Surrogate-model predictions

cobalt aluminide (110) on top of lithium fluoride (110) | estimated r2SCAN+rVV10 (remark: this method failed a lab check: a work of adhesion's change between two substrates) | work of separation 0.65 J/m2
rhodium(III) oxide (100) (Pbcn) with a pentaniobium trisilicide (101) (I4/mcm) overlayer | estimated r2SCAN+rVV10 (remark: this method failed a lab check: work of separation) | work of separation 3.93 J/m2
ZrRu(100) (Pm-3m) with a silver subfluoride (01-11) (P-3m1) overlayer | estimated r2SCAN+rVV10 | work of separation 3.67 J/m2
titanium nitride (001) on top of gallium nitride (11−20) | estimated r2SCAN+rVV10 (remark: this method failed its lab check) | work of separation 1.19 J/m2
copper aluminum disulfide (110) (I-42d) with a cobalt disilicide (110) (Fm-3m) overlayer | estimated r2SCAN+rVV10 (remark: this method failed a lab check: work of separation) | work of separation 1.52 J/m2
TiIr3(100) (Pm-3m) with an YCo5(10-10) (P6/mmm) overlayer | estimated r2SCAN+rVV10 | work of separation 5.07 J/m2
VIr3(111) (Pm-3m) with a ruthenium aluminide (111) (Pm-3m) overlayer | estimated r2SCAN+rVV10 | work of separation 4.63 J/m2
hafnium(10-10) (P6_3/mmc) with a Ti9Se2(010) (Pbam) overlayer | estimated r2SCAN+rVV10 | work of separation 2.96 J/m2
BaCu2O2(100) (I4_1/amd) with a Zr3Al3C5(0001) (P6_3/mmc) overlayer | estimated r2SCAN+rVV10 (remark: this method failed a lab check: work of separation) | work of separation 2.41 J/m2
NbRh3(110) (Pm-3m) with an iridium oxide (100) (P4_2/mnm) overlayer | estimated r2SCAN+rVV10 | work of separation 3.97 J/m2
Fm-3m ScS(100) on P-4m2 AlGaAs2(100) [zincblende (110)] | estimated r2SCAN+rVV10 (remark: this method failed a lab check: work of separation) | work of separation 0.73 J/m2
P63/mmc Be(0001) on C2/m NbSb2(001) | estimated r2SCAN+rVV10 | work of separation 2.7 J/m2
molybdenum disulfide (0001) (R3m) with a hafnium oxide (111) (Fm-3m) overlayer | estimated r2SCAN+rVV10 | work of separation 0.38 J/m2
lead selenide (110) (Fm-3m) with a LiZn(100) (Fd-3m) overlayer | estimated r2SCAN+rVV10 (remark: this method failed a lab check: work of separation) | work of separation 0.94 J/m2
sodium(100) (Im-3m) with a ScRh3(110) (Pm-3m) overlayer | estimated r2SCAN+rVV10 | work of separation 1.63 J/m2
calcium sulfide (100) (Fm-3m) with a HfW2(100) (Fd-3m) overlayer | estimated r2SCAN+rVV10 (remark: this method failed a lab check: work of separation) | work of separation 1.37 J/m2